{"formula": "WTaNaO6", "sg": "P-31c, trigonal", "xc": "ML-r²SCAN shifted to the HSE06 gap", "predicted onset above band gap [eV]": 0.13}
{"formula": "BiLi3Te3", "sg": "R-3, rhombohedral", "xc": "ML-r²SCAN+rVV10 shifted to the HSE06 gap", "predicted onset above band gap [eV]": 0.11}
{"formula": "Si14H6I2O4", "sg": "P-1, triclinic", "xc": "ML-r²SCAN+rVV10 shifted to the HSE06 gap", "predicted onset above band gap [eV]": 0.21}
{"formula": "BeNaSb", "sg": "Im-3m, cubic", "xc": "ML-r²SCAN shifted to the HSE06 gap", "predicted onset above band gap [eV]": 0.86}
{"formula": "Al2Bi2Rb2O7", "sg": "P-3m1, trigonal", "xc": "ML-r²SCAN shifted to the HSE06 gap", "predicted onset above band gap [eV]": 0.14}
{"formula": "ScPoBr", "sg": "P4/nmm, tetragonal", "xc": "ML-r²SCAN+rVV10 shifted to the HSE06 gap", "predicted onset above band gap [eV]": 0.66}
{"formula": "ScAgTlCl5", "sg": "C2/c, monoclinic", "xc": "ML-r²SCAN+rVV10 shifted to the HSE06 gap", "predicted onset above band gap [eV]": 0.19}
{"formula": "Ni3CuB4AsO13", "sg": "I4/mmm, tetragonal", "xc": "ML-r²SCAN+U shifted to the HSE06 gap", "predicted onset above band gap [eV]": 0.05}
{"formula": "SnPbAg2Br6", "sg": "R-3, rhombohedral", "xc": "ML-r²SCAN+rVV10 shifted to the HSE06 gap", "predicted onset above band gap [eV]": 0.14}
{"formula": "BiOCl (bismuth chloride oxide)", "sg": "P4/nmm, tetragonal", "xc": "ML-r²SCAN shifted to the HSE06 gap+SOC", "predicted onset above band gap [eV]": 0.58}
{"formula": "HfPO4F", "sg": "C2/m, monoclinic", "xc": "ML-r²SCAN shifted to the HSE06 gap", "predicted onset above band gap [eV]": 0.17}
{"formula": "C2H8Cl2CoN4S2", "sg": "Cc, monoclinic", "xc": "ML-r²SCAN+rVV10 shifted to the HSE06 gap", "predicted onset above band gap [eV]": 0.08}
{"formula": "UK2I5Br", "sg": "Cm, monoclinic", "xc": "ML-r²SCAN+U shifted to the HSE06 gap", "predicted onset above band gap [eV]": 0.17}
{"formula": "Li3InSe3", "sg": "P21/c", "xc": "ML-r²SCAN+rVV10 shifted to the HSE06 gap", "predicted onset above band gap [eV]": 0.08}
{"formula": "Mn2AsSb3P6O24", "sg": "P1, triclinic", "xc": "ML-r²SCAN+U shifted to the HSE06 gap", "predicted onset above band gap [eV]": 0.22}
{"formula": "RuIn2YBr6", "sg": "P-1, triclinic", "xc": "ML-r²SCAN+U+rVV10 shifted to the HSE06 gap", "predicted onset above band gap [eV]": 0.17}
{"formula": "Sr3Mn2TiO9", "sg": "P-3m1", "xc": "ML-r²SCAN+U shifted to the HSE06 gap", "predicted onset above band gap [eV]": 0.36}
{"formula": "Lu2AlCrS6", "sg": "P21/c", "xc": "ML-r²SCAN shifted to the HSE06 gap", "predicted onset above band gap [eV]": 0.22}
{"formula": "NbKO2F2", "sg": "P2_1/m, monoclinic", "xc": "ML-r²SCAN shifted to the HSE06 gap", "predicted onset above band gap [eV]": 0.20}
{"formula": "Lu3Ga5O12 garnet", "xc": "ML-r²SCAN shifted to the HSE06 gap+SOC", "predicted onset above band gap [eV]": 0.08}
{"formula": "MgNaCl3", "sg": "P2_1, monoclinic", "xc": "ML-r²SCAN+rVV10 shifted to the HSE06 gap", "predicted onset above band gap [eV]": 0.08}
{"formula": "NbIn2KBr6", "sg": "P-1, triclinic", "xc": "ML-r²SCAN+U+rVV10 shifted to the HSE06 gap", "predicted onset above band gap [eV]": 0.15}
{"formula": "CdCu2GeTeSe3", "sg": "Cm, monoclinic", "xc": "ML-r²SCAN+rVV10 shifted to the HSE06 gap", "predicted onset above band gap [eV]": 0.05}
{"formula": "Ge3Cr2O8", "sg": "P21/c", "xc": "ML-r²SCAN+U shifted to the HSE06 gap", "predicted onset above band gap [eV]": 0.47}
{"formula": "Mn2SrCaO6", "sg": "P6_3/mmc, hexagonal", "xc": "ML-r²SCAN+U shifted to the HSE06 gap", "predicted onset above band gap [eV]": 0.26}
{"formula": "GeOI2", "sg": "P2_1, monoclinic", "xc": "ML-r²SCAN+rVV10 shifted to the HSE06 gap", "predicted onset above band gap [eV]": 0.12}
{"formula": "YTi3Be10N10", "sg": "C2", "xc": "ML-r²SCAN shifted to the HSE06 gap", "predicted onset above band gap [eV]": 0.24}
{"formula": "NaYbB4H16", "sg": "C2/c, monoclinic", "xc": "ML-r²SCAN shifted to the HSE06 gap", "predicted onset above band gap [eV]": 0.01}
{"formula": "V5KS8", "sg": "Cm, monoclinic", "xc": "ML-r²SCAN shifted to the HSE06 gap", "predicted onset above band gap [eV]": 0.08}
{"formula": "Li2CuZnF8", "sg": "C2/m", "xc": "ML-r²SCAN shifted to the HSE06 gap", "predicted onset above band gap [eV]": 0.12}
{"formula": "HfSnSi2O7", "sg": "C2, monoclinic", "xc": "ML-r²SCAN shifted to the HSE06 gap+SOC", "predicted onset above band gap [eV]": 0.10}
{"formula": "YLa2Cs3Se6", "sg": "F-43m, cubic", "xc": "ML-r²SCAN+rVV10 shifted to the HSE06 gap", "predicted onset above band gap [eV]": 0.34}